Values estimated by a neural network for real and hypothetical materials

Q: What does ML-HSE06 hybrid DFT give for CsMgCd3As3 (space group Pmm2)?
A: The estimated least direct gap with spin-orbit coupling is 0.78 eV.

Q: What does ML-r²SCAN+rVV10 give for Cu2Hf2K4Cs2S9 (space group R3c)?
A: The estimated least direct gap with spin-orbit coupling is 0.63 eV.

Q: What does ML-r²SCAN+rVV10 give for Ga5Cd2Sc2Te4Se6 (space group P1)?
A: The estimated least direct gap with spin-orbit coupling is 1.00 eV.

Task: estimate the ML-HSE06 hybrid DFT result for RhZr3Na2RbI6Cl6 (space group R3).
Answer: estimated least direct gap with spin-orbit coupling 2.04 eV

Task: estimate the ML-HSE06 hybrid DFT result for the rubidium cadmium bromide Rb4CdBr6 (space group R-3c).
Answer: estimated least direct gap with spin-orbit coupling 4.45 eV

Task: estimate the ML-GW (G0W0@r²SCAN) result for Ca2SnGeN4 (space group Pmn21).
Answer: estimated least direct gap with spin-orbit coupling 2.45 eV

Q: What does ML-HSE06 hybrid DFT give for LaSrLiTeO6 (space group Pc)?
A: The estimated least direct gap with spin-orbit coupling is 5.52 eV.

Task: estimate the ML-HSE06 hybrid DFT result for Cs2PbMnBr6 (space group Fm-3m).
Answer: estimated least direct gap with spin-orbit coupling 3.06 eV